monoclinic magnesium beryllium antimonide MgBeSb$_4$ (C2)
functional: ML-r²SCAN+rVV10
directionally averaged lattice thermal conductivity κ$_l$ at 300 K for a monoisotopic composition (Peierls–Boltzmann equation, r2SCAN): 4.8 W/m·K

Cs3Ag3As2 (I41/a)
functional: ML-r²SCAN
directionally averaged lattice thermal conductivity κ$_l$ at 300 K for a monoisotopic composition (Peierls–Boltzmann equation, r2SCAN): 0.45 W/m·K

tetragonal SrGa$_4$Sb$_2$O$_{12}$ (I4/m), temp. 300 K
functional: ML-r²SCAN
phonon thermal conductivity of the isotopically pure crystal: 3.9 W/m·K

monoclinic magnesium manganese aluminum sulfide MgMnAl$_4$S$_8$ (C2), temp. 300 K
functional: ML-r²SCAN
phonon thermal conductivity of the isotopically pure crystal: 9.7 W/m·K

orthorhombic barium tin telluride Ba$_5$SnTe$_6$ (Pbcm), temp. 300 K
functional: ML-r²SCAN+rVV10
phonon thermal conductivity of the isotopically pure crystal: 1.17 W/m·K

cubic Rb$_2$O (rubidium monoxide) (Fm$\bar{3}$m), temp. 300 K
functional: ML-r²SCAN
phonon thermal conductivity of the isotopically pure crystal: 2.79 W/m·K

trigonal lithium calcium selenide Li$_2$CaSe$_2$ (P$\bar{3}$m1)
functional: ML-r²SCAN+rVV10
directionally averaged lattice thermal conductivity κ$_l$ at 300 K for a monoisotopic composition (Peierls–Boltzmann equation, r2SCAN): 8.5 W/m·K

monoclinic YHo$_3$TaTlS$_9$ (P2$_1$/c)
functional: ML-r²SCAN
directionally averaged lattice thermal conductivity κ$_l$ at 300 K for a monoisotopic composition (Peierls–Boltzmann equation, r2SCAN): 0.80 W/m·K

BaGaSiH (P3m1), at 300 K
functional: ML-r²SCAN
phonon thermal conductivity of the isotopically pure crystal: 9.6 W/m·K

monoclinic rubidium bismuth tungsten oxide RbBiW$_2$O$_8$ (C2/c), temp. 300 K
functional: ML-r²SCAN
phonon thermal conductivity of the isotopically pure crystal: 1.44 W/m·K

rhombohedral lithium lanthanum arsenide Li$_6$LaAs$_3$ (R$\bar{3}$m), temperature: 300
functional: ML-r²SCAN
directionally averaged lattice thermal conductivity κ$_l$ at 300 K for a monoisotopic composition (Peierls–Boltzmann equation, r2SCAN): 2.02 W/m·K

tetragonal EuHf$_2$O$_4$N (P4/mmm), temp. 300 K
functional: ML-r²SCAN
phonon thermal conductivity of the isotopically pure crystal: 8.6 W/m·K